# A fitted model's guesses for real and hypothetical materials (not simulated directly)

the Cu3Au(111)–scheelite-structured BaWO4(101) interface was studied in ML-r2SCAN+rVV10 with HSE06 band edges, where its electron barrier equals 3.02 eV.
monolayer WSe2 on RhTe2 was studied in ML-r2SCAN+rVV10, where its unrelaxed work of separation equals 0.32 J/m².
Within ML-r2SCAN+rVV10, amorphous B80Fe11Sn9 oxide (remark: a learned potential made the glass) is found to have a density of 2.65 g/cm³.
Within ML-r2SCAN, Sr5Ge3F (I4/mcm) is found to have a bulk modulus of 37.5 GPa.
Within ML-DD-r2SCANH with spin-orbit coupling, Zr4O6(OH)4·H2O (Cc) is found to have a predicted band gap of 6.86 eV.
Fe in contact with F-terminated diamond(110) was studied in ML-r2SCAN, where its interface energy equals -0.45 J/m².
Within ML-r2SCAN with hybrid band edges, the GaP/amorphous Al0.7Sn0.3O1.2N0.3 interface (remark: a learned potential made the glass; this method failed a lab check) is found to have an electron barrier of -0.15 eV.
Within ML-HSE06, antisite S on the Se sublattice in SSe2Sr3 (Cc) (remark: further charges may be stable) is found to have a transition level above valence band (+1/0) of 0.11 eV.